Estimates, from a fitted model

For each compound: ML-estimated highest optical phonon frequency [cm^-1]; ML-estimated hardness [gigapascals]
Ba2MgTeSe6: 277 2.21
Br2O4: 901 1.79
Cs2Mg(WO4)2: 966 4.08
Hf2Ga3C4: 749 10.1
Ba3In2MoO9: 768 8.0
RbKPdN2: 977 2.23
Mg2As1.89P0.11O7: 1062 6.3
P2Sc: 417 8.4
rhombohedral ScCr(NdO3)2 (R-3, rhombohedral): 702 11.5
SbS: 302 1.00
PrHo2Si3Pd2: 346 5.7
Rb3Hf3SbSe10: 266 1.50
Zn2SnSe4: 239 2.06
Rb2La2Ge3O10: 859 5.4
Ga0.5In0.5: 148 0.56
K3V3P2O14: 1176 4.09